Estimated by a model fitted to DFT

When As on N's site next to Sn on Al's site in wurtzite AlN in P63mc is calculated with ML-predicted HSE06, the energy lowering upon pairing, As_N(+2) + Sn_Al(+1) → As_N–Sn_Al(+3) is -0.9 eV. When one Re atom in place of a host B atom paired with Ti substituting for B at nearest-neighbour distance in cubic BAs in F-43m is calculated with ML-HSE06, the E_B (neutral) is 0.45 eV. We ran ML-predicted HSE06 on interstitial Ni beside a Fe_Ga substitution in alpha-GaN and found that its pair binding energy for a Fermi level at the valence band's top is 0.17 eV. When the nearest-neighbour configuration of Cu at a site normally held by Zr and the Cl-on-O substitution in monoclinic ZrO2 is calculated with ML-predicted HSE06, the binding energy (Fermi level at the host's own trapped hole's level) is 1.59 eV. We ran ML-HSE06 on a Cu_Al substitution paired with a Ga_Al substitution in α-Al2O3 and found that its binding energy (attraction positive) for Cu_Al(+2) + Ga_Al(0) → Cu_Al–Ga_Al(+2) is -0.08 eV. When substitutional Ta on the W sublattice beside a Nb_W substitution in bulk 2H-WS2 is calculated with surrogate HSE06, the binding energy of the neutral pair is -0.29 eV. We ran ML-estimated HSE06 on the Hf_Zn-Mg_Zn pair in zinc-blende ZnSe and found that its fixed-charge binding energy for Hf_Zn(+2) + Mg_Zn(0) → Hf_Zn–Mg_Zn(+2) is 0.08 eV. We ran surrogate HSE06 on the Cl_i defect directly beside the Au_C substitutional defect in 4H-SiC and found that its binding energy (positive if they attract) (Au_C(+1) + Cl_i(+1) → Au_C–Cl_i(+2)) is 0.57 eV. When the nearest-neighbour pair of the Se vacancy and F at a site normally held by Se in 2H-WSe2 is calculated with ML-predicted HSE06, the fixed-charge binding energy (q = +1) is 0.3 eV. We ran ML-predicted HSE06 on the Mo-on-Hf substitution and a vacant Hf site on neighbouring sites in ferroelectric orthorhombic HfO2 and found that its binding energy of the neutral pair is 3.55 eV. We ran ML-HSE06 on Ge on Zn's site next to Mg on Zn's site in wurtzite ZnO and found that its binding energy (positive if they attract) (Ge_Zn(+1) + Mg_Zn(0) → Ge_Zn–Mg_Zn(+1)) is -0.01 eV. We ran estimated HSE06 on a complex of P on the Ga site and Ti replacing a Ga atom in β-Ga2O3 in C2/m and found that its binding energy of the complex formed via P_Ga(+2) + Ti_Ga(0) → P_Ga–Ti_Ga(+2) is 0.1 eV. We ran estimated HSE06 on the nearest-neighbour pair of a single Mg atom replacing Si and one Na atom in an interstitial position in alpha-quartz SiO2 in P3221 and found that its binding energy associated with Mg_Si(-2) + Na_i(+1) → Mg_Si–Na_i(-1) is 2.6 eV. We ran ML-HSE06 on substitutional hafnium on the lanthanum sublattice next to interstitial nitrogen in hexagonal La2O3 and found that its E_B (neutral) is 2.97 eV. We ran ML-predicted HSE06 on S occupying one P site immediately neighbouring a single B atom replacing Ga in cubic GaP and found that its binding energy in the neutral charge state is -0.07 eV. We ran ML-HSE06 on Li in place of one Si atom next to Y at a Si site in beta-Si3N4 in P63/m and found that its pair binding energy (Li_Si(-1) + Y_Si(-1) → Li_Si–Y_Si(-2)) is 0.53 eV.